Estimates for ideal, clean interfaces

orthorhombic Sr2PdO3 (001)/tetragonal InGaSb2 (100) [zincblende (110)] interface
functional: ML-estimated r²SCAN+rVV10
work of separation: 0.46 J m⁻²

Pm-3m TmTl(110) on Pm-3m ScAl3(110)
functional: ML-estimated r²SCAN+rVV10
work of separation: 2.06 J m⁻²

P-62m TaN(10-10) on P63/mmc Ti3Al(0001)
functional: ML-estimated r²SCAN+rVV10
work of separation: 6.19 J m⁻²

tetragonal Ti5Si4 (100)/tetragonal ZrSiO4 (100) interface
functional: ML-estimated r²SCAN+rVV10
remark: this method failed a lab check: work of separation
work of separation: 1.59 J m⁻²

cubic ScNi2 (111)/SiO2 (101) [P4_12_12] interface
functional: ML-estimated r²SCAN+rVV10
remark: this method failed a lab check: work of separation
work of separation: 3.52 J m⁻²

P63/mmc Co(0001) on Fd-3m PrPt2(111)
functional: ML-estimated r²SCAN+rVV10
work of separation: 3.58 J m⁻²

orthorhombic WP2 (010)/orthorhombic Ca2Sn (001) interface
functional: ML-estimated r²SCAN+rVV10
remark: this method failed a lab check: work of separation
work of separation: 1.56 J m⁻²

cubic Rh2P (111)/orthorhombic Ag2SeO4 (001) interface
functional: ML-estimated r²SCAN+rVV10
remark: this method failed a lab check: work of separation
work of separation: 1.27 J m⁻²

tetragonal TiAl3 (001)/monoclinic TiS3 (001) interface
functional: ML-estimated r²SCAN+rVV10
remark: this method failed a lab check: work of separation
work of separation: 2.03 J m⁻²

tetragonal Ti5Si4 (001)/cubic CaO (100) interface
functional: ML-estimated r²SCAN+rVV10
remark: this method failed a lab check: work of separation
work of separation: 1.41 J m⁻²

trigonal CaMg2N2 (0001)/cubic Rb2PtCl6 (111) interface
functional: ML-estimated r²SCAN+rVV10
work of separation: 0.65 J m⁻²

trigonal Co2AlSi2 (0001)/orthorhombic TiGe2 (010) interface
functional: ML-estimated r²SCAN+rVV10
work of separation: 2.08 J m⁻²

trigonal Ti6O (0001)/trigonal ZrSe2 (0001) interface
functional: ML-estimated r²SCAN+rVV10
remark: this method failed a lab check: work of separation
work of separation: 2.29 J m⁻²

cubic TaIr3 (100)/tetragonal ZnGeP2 (100) interface
functional: ML-estimated r²SCAN+rVV10
remark: this method failed a lab check: work of separation
work of separation: 3.59 J m⁻²

hexagonal Tc (0001)/tetragonal CaZnF4 (112) interface
functional: ML-estimated r²SCAN+rVV10
remark: this method failed a lab check: work of separation
work of separation: 1.04 J m⁻²

hexagonal Mg (10-11)/cubic YZn (100) interface
functional: ML-estimated r²SCAN+rVV10
work of separation: 1.93 J m⁻²

trigonal Mg3Nb6O11 (01-12)/cubic NbRuSb (110) interface
functional: ML-estimated r²SCAN+rVV10
work of separation: 2.17 J m⁻²

cubic NdPt2 (110)/tetragonal CuInS2 (110) interface
functional: ML-estimated r²SCAN+rVV10
remark: this method failed a lab check: work of separation
work of separation: 2.01 J m⁻²

cubic LaPd3 (100)/cubic InTe (110) interface
functional: ML-estimated r²SCAN+rVV10
work of separation: 2.25 J m⁻²

cubic NdPt2 (100)/cubic Pd (110) interface
functional: ML-estimated r²SCAN+rVV10
work of separation: 3.96 J m⁻²

Im-3 CoSb3(110) on P-4m2 HgCdTe2(100) [zincblende (110)]
functional: ML-estimated r²SCAN+rVV10
work of separation: 0.92 J m⁻²

orthorhombic PtF4 (110)/orthorhombic SnWO4 (010) interface
functional: ML-estimated r²SCAN+rVV10
work of separation: 0.87 J m⁻²

cubic ScNi2 (111)/rhombohedral Sb (0001) interface
functional: ML-estimated r²SCAN+rVV10
work of separation: 2.13 J m⁻²

tetragonal InGaP2 (100) [zincblende (110)]/tetragonal Sm2O2Te (103) interface
functional: ML-estimated r²SCAN+rVV10
work of separation: 0.73 J m⁻²

cubic Li (111)/cubic PdAs2 (100) interface
functional: ML-estimated r²SCAN+rVV10
work of separation: 2.34 J m⁻²

cubic RbBr (100)/cubic ZnSe (110) interface
functional: ML-estimated r²SCAN+rVV10
work of separation: 0.24 J m⁻²

rhombohedral KErS2 (10-14)/rhombohedral GeTe (11-20) interface
functional: ML-estimated r²SCAN+rVV10
work of separation: 0.47 J m⁻²

orthorhombic SrRuO3 (010)/cubic Mo (100) interface
functional: ML-estimated r²SCAN+rVV10
work of separation: 4.6 J m⁻²

P63/mmc Zr(10-11) on Ibam Ti6Ge5(110)
functional: ML-estimated r²SCAN+rVV10
work of separation: 3.86 J m⁻²

Pm-3m YZn(111) on R-3m Sb(01-15)
functional: ML-estimated r²SCAN+rVV10
work of separation: 2.6 J m⁻²

Fm-3m Ir2P(100) on Fd-3m ZnGa2O4(100)
functional: ML-estimated r²SCAN+rVV10
remark: this method failed a lab check: work of separation
work of separation: 2.24 J m⁻²

orthorhombic ScGe (001)/cubic AgI (110) interface
functional: ML-estimated r²SCAN+rVV10
remark: this method failed a lab check: work of separation
work of separation: 0.99 J m⁻²